monolayer MoS2 on 1T-TaS2 was studied in ML-r²SCAN+rVV10 with HSE06 band edges (remark: this method failed a lab check), where its n-type Schottky barrier equals 1.06 eV.
amorphous Se$_{50}$S$_{29}$Sb$_{21}$ was studied in an ML model of a learned potential, where its density equals 4.24 g/cc.
Within ML-r²SCAN+U, KV4(PO4)3 (P-1) is found to have a ΔH$_f$ of -2.48 eV per atom.
a hexagonal Y$_6$CoSn$_2$(30$\bar{3}$1) slab (No. 189) was studied in ML-r2SCAN, where its E$_{vac}$ − E$_F$ equals 3.25 eV.